{"compound": "Na2LaTaTe2O9", "space_group": "Cc", "method": "ML-r2SCAN meta-GGA", "static εr": 27.1}
{"compound": "junction between Ba0.5Pb0.5TiO3 and Ba0.5Sr0.5GeO3, (001) orientation, at the in-plane lattice constant of YGaO3", "method": "an ML model of a dielectric-dependent hybrid + SOC", "remark": "this method failed a lab check", "VBO (Ba0.5Pb0.5TiO3 relative to Ba0.5Sr0.5GeO3) [eV]": 0.85}